{"compound": "PbTa4O11", "space_group": "P2/m", "system": "Pb migration by the vacancy mechanism, charge: 2, path: the easiest", "method": "ML-HSE06 on a learned potential's paths", "migration energy ΔE_m [eV]": 2.36}
{"compound": "Fe2LuAs3O12", "space_group": "P63/m", "system": "neutral V_Lu center, Lu-rich regime", "method": "ML-r²SCAN+U", "formation enthalpy [eV]": 14.99}
{"compound": "amorphous Al0.63B0.37O0.644N0.571", "method": "ML-r²SCAN", "remark": "a learned potential made the glass", "static dielectric constant ε_0": 8.0}
{"compound": "Y4Mg3Ga8Pt3", "space_group": "P-3m1", "method": "ML-r²SCAN", "ΔH_f [eV atom⁻¹]": -0.77}
{"compound": "Mn15AuBr6O21", "space_group": "I4/mmm", "method": "ML-r²SCAN+U and HSE06", "electronic dielectric constant": 5.01}
{"compound": "arsenopyrite-type FeAsSe", "method": "ML-r²SCAN", "remark": "without LO-TO splitting", "highest Γ-point phonon frequency [cm⁻¹]": 350}
{"compound": "amorphous 68.4SiO2-31.6Y2O3 (mol%)", "method": "an ML model of a learned potential", "dens. [g/cm³]": 3.78}
{"compound": "Na3Eu2V20Rh25", "space_group": "Cmmm", "method": "ML-r²SCAN", "estimated band gap E_g [eV]": 0.00}